| Formula | Symmetry | Functional | Result |
|---|---|---|---|
| LaMgZnGe2 | I-4m2 | ML-DFT-r2SCAN | ε2 at 1.5 eV excluding the intraband (Drude) term 20 |
| BaMgNi2O6 | R-3 | ML-DFT-r2SCAN | vibrational free energy at 1000 K -183 meV/atom |